At the ML-r²SCAN and r²SCAN+rVV10 level, TcB3O8 (P212121, no. 19) shows an ε_inf of 2.97.

At the ML-HSE level, Ba2CaO3 (Fddd, no. 70) shows an ε_inf of 3.65.

At the ML-r²SCAN level, Cs6Na3La3CuH19 (P1, no. 1) shows a clamped-ion permittivity ε∞ computed with the r2SCAN functional of 3.46.

According to ML-HSE, SrSn3S4 (Pm, no. 6) has an ε_inf of 10.3.

At the ML-HSE level, AgAc5S8 (F-43m, no. 216) shows an ε_inf of 5.03.

At the ML-r²SCAN level, CsHg2Cl5 (P21/m, no. 11) shows an ε_inf of 3.37.

At the ML-r²SCAN level, Li3YHfIn2S8 (Pmn21, no. 31) shows an ε_inf of 5.78.

At the ML-r²SCAN+U and HSE06 level, Ba2Sm2Fe4O11 (Cmmm, no. 65) shows an ε_inf of 5.02.

According to ML-HSE, HfMo3O8 (P2) has an ε_inf of 6.86.

According to ML-r²SCAN, CuMnYS3 (R3m) has a clamped-ion permittivity ε∞ computed with the r2SCAN functional of 7.10.

According to ML-HSE, ScIn7O12 (R-3, no. 148) has an ε_inf of 4.04.

At the ML-HSE level, LiSr4B3P6 (Im-3m, no. 229) shows an ε_inf of 6.29.

At the ML-HSE level, Mg3RuO5 (Cmme, no. 67) shows an ε_inf of 4.24.

According to ML-r²SCAN, Mg2ZrO4 (Amm2, no. 38) has a clamped-ion permittivity ε∞ computed with the r2SCAN functional of 3.58.

According to ML-r²SCAN and r²SCAN+rVV10, K2VSe2S (P-1) has an ε_inf of 4.54.

At the ML-r²SCAN level, K3Na3In2F12 (Pmc21, no. 26) shows a clamped-ion permittivity ε∞ computed with the r2SCAN functional of 2.01.

According to ML-r²SCAN and HSE06, Ca2MnGeS4 (I-4, no. 82) has an ε_inf of 5.24.

According to ML-r²SCAN, Ba3Li6MnTe2S5 (P-6, no. 174) has a clamped-ion permittivity ε∞ computed with the r2SCAN functional of 4.91.

At the ML-r²SCAN+rVV10 and HSE06 level, VSb2F12 (P-1, no. 2) shows an ε_inf of 2.23.

At the ML-r²SCAN level, LiSn2InSe4 (Cm, no. 8) shows a clamped-ion permittivity ε∞ computed with the r2SCAN functional of 10.9.

According to ML-r²SCAN and HSE06, Al2SiN3 (Pnnm, no. 58) has an ε_inf of 4.38.

According to ML-HSE, CaAgF5 (P-1, no. 2) has an ε_inf of 2.54.

At the ML-HSE level, InTiO3 (Pnma) shows an ε_inf of 5.79.

At the ML-HSE level, P2O5 (Pbam, no. 55) shows an ε_inf of 2.58.